CaTiO₃(100) covered by TiAl(101) was studied in ML-r2SCAN+rVV10 (remark: this method failed a lab check), where its work of separation equals 1.88 J/m².

YGaFeBeO₆ (No. 7) was studied in ML-HSE06, where its electronic permittivity equals 5.35.

Within ML-r2SCAN, amorphous SiO2/HfO2 with an oxide layer of 75% Pm and 25% Li (remark: a learned potential made the glass; this method failed a lab check; the HfO2 is largely crystalline) is found to have a threshold shift of -0.675 V.

Within ML-r2SCAN, Cu₂AsTeSe₂ (No. 61) is found to have a shear modulus of 19.4 GPa.

BiRu2O7 (I212121) was studied in ML-r2SCAN, where its shear modulus equals 66 GPa.

Within ML-r2SCAN+rVV10, amorphous Ta50La43Ca7 oxide (remark: a learned potential made the glass) is found to have a density of 7.08 g/cm³.

a (130)-oriented Ga₆AgPt₁₀ surface (No. 63) was studied in an ML model of the study of adsorption in HSE06+D4 (starting from r2SCAN's structures), where its adsorption energy of H by HSE06+D4 equals -0.72 eV.

Zr3Ru2PdAl3 (P-62m) was studied in ML-r2SCAN, where its plasma frequency equals 3.49 eV.

amorphous Al₁₁Te₈₉ (at.%) was studied in ML-r2SCAN+rVV10 (remark: a learned potential made the glass), where its Young's modulus equals 20.0 GPa.

Lu₉Cu₃GeO₁₇ (No. 5) was studied in ML-r2SCAN, where its static dielectric constant equals 13.0.

A neutral Cu vacancy in PtCu5Au2 (I4/mmm) (Cu-rich) was studied in ML-r2SCAN, where its formation energy equals 0.79 eV.

double-layer VGeTe₃ was studied in ML-r2SCAN+rVV10 (remark: this method failed a lab check), where its work of separation equals 0.299 J/m².

InGaAs₂(001) [zincblende (100)] on a LaBO₃(100) substrate was studied in ML-r2SCAN+rVV10 with HSE06 band edges, where its valence offset (film less substrate) equals 3.73 eV.

Within ML-r2SCAN, Bi₉Sb₂Pd₉Rh₅ (No. 63) is found to have a shear modulus of 30.2 GPa.

SiO₂/HfO₂ (amorphous, oxide dipole layer with Sn/Sr = 50/50, Sn + Sr dose: 10.9×10¹⁴ atoms/cm²) was studied in ML-r2SCAN (remark: a learned potential made the glass; this method failed a lab check; the HfO2 is largely crystalline), where its threshold shift equals -0.634 V.

the Al₀.₂₅Ga₀.₇₅As/AlAs₀.₉₃₇₅P₀.₀₆₂₅ heterojunction, coherently strained to (001)-oriented GaAs was studied in ML-HSE06 + spin-orbit coupling (remark: this method failed a lab check), where its electron barrier from the first layer into the second equals -0.12 eV.

amorphous (Al₂O₃)₀.₅₀₈(Y₂O₃)₀.₁₈₆(SiO₂)₀.₃₀₅ was studied in ML-r2SCAN (remark: a learned potential made the glass), where its formation energy equals -3.25 eV/atom.

amorphous La₀.₅₄Hf₀.₂₇Si₀.₁₉O₀.₉₃₈N₀.₅₂₈ was studied in ML-r2SCAN (remark: a learned potential made the glass), where its static dielectric constant equals 22.4.

Within ML-r2SCAN, a (110)-oriented Sc₂Pt₄GeSi surface (No. 38) is found to have a work function of 4.21 eV.

Within ML-r2SCAN+rVV10, LiF(110) covered by Ta(110) (remark: this method failed a lab check) is found to have a work of separation of 0.75 J/m².

Ca₃Al₂Ge₃O₁₂ (No. 5) was studied in ML-r2SCAN (remark: without LO-TO splitting), where its highest zone-center phonon frequency equals 852 cm-1.

Within ML-HSE06, GeN₂Cl₂F₆ (No. 2) is found to have a predicted band gap of 4.44 eV.

the ZrTe₂–1L-h-BN interface was studied in ML-r2SCAN+rVV10, where its unrelaxed work of separation equals 0.25 J/m².

a (100)-oriented ZrSc₈Be₄Ge₃O₂₄ surface (No. 2) (from the bulk band edges) was studied in ML-r2SCAN+U, where its ionization energy equals 6.97 eV.

Within ML-r2SCAN, Tb₃Mn₂Fe₃Co₁₂ (No. 166) is found to have a shear modulus of 53 GPa.

Within an ML model of a dielectric-dependent hybrid + spin-orbit coupling, the CaSnO₃/PbHfO₃ heterojunction, coherently strained to (001)-oriented SrTiO₃ (remark: this method failed a lab check) is found to have a hole barrier from the first layer into the second of -1.59 eV.

a (112̄0)-oriented Co₂Bi₃Te₄Pd₃ surface (No. 156) was studied in ML-r2SCAN, where its work function equals 4.57 eV.

A neutral Al vacancy in AlSe (P-62m) (Al-rich) was studied in ML-r2SCAN+U, where its formation energy equals 2.50 eV.

Mg vacancy in Mg2Ti3O8 (P63mc) (in the growth that favours it most) was studied in ML-r2SCAN with HSE06 band edges (remark: further charges may be stable), where its formation energy with Fermi level in mid gap equals 2.04 eV.

Within ML-HSE06, Cu₇Ag₂ (No. 139) is found to have a predicted band gap of 0.00 eV.

Within ML-r2SCAN with HSE06 band edges, V on Al's site in CdAlIO6 (P-31c) (remark: further charges may be stable) is found to have a transition level above valence band (0/-1) of 3.87 eV.

Within ML-r2SCAN, KNaMg3SiAs4 (C222) is found to have a mean lattice thermal conductivity with one isotope of each element at 300 K by the Boltzmann equation in r2SCAN of 1.58 W/(m K).